Surrogate-model predictions

crystal & symmetry & system & method & remark & result \\
\hline
θ-aluminium oxide & C2/m & Ta_i migration, 4+ charge state & ML-DFT (r2SCAN) & - & migration barrier 1.95 eV \\
HfZrO4 & Pc & Se on O's site next to a vacancy of Hf, an ordered alloy & ML-estimated hybrid DFT (HSE06) & shallow levels aren't counted & (4+/2+) CTL above the VBM 1.63 eV \\
B4 zinc(II) oxide & - & Cd atom occupying a Zn lattice site adjacent to an I atom occupying an O lattice site & estimated hybrid DFT (HSE06) & - & binding energy for neutral defects (isolated defects minus complex) 0.05 eV \\
A-lanthanum(III) oxide & - & C atom occupying an O lattice site adjacent to a F atom occupying an O lattice site & ML-estimated hybrid DFT (HSE06) & - & binding energy for neutral defects (isolated defects minus complex) 2.15 eV \\
diamond-cubic germanium & - & Al substitutional adjacent to a Mg substitutional & ML-predicted hybrid DFT (HSE06) & shallow levels aren't counted & (0/−) CTL above the VBM 0 eV \\
monoclinic zirconium oxide & - & Ta atom occupying a Zr lattice site adjacent to a vanadium interstitial & ML-hybrid DFT (HSE06) & - & binding energy for Ta_Zr^{×} + vanadium_i′′ ⇌ (Ta_Zr–vanadium_i)′′ (isolated defects minus complex) 0.58 eV \\
rutile stannic oxide & P42/mnm & Zr_i migration, 3+ charge state & estimated DFT (r2SCAN) & - & migration barrier 1.07 eV \\
YOF & R-3m & S migration by the interstitial mechanism, rhombohedral, charge 0 & estimated DFT (r2SCAN) & - & migration barrier 1.05 eV \\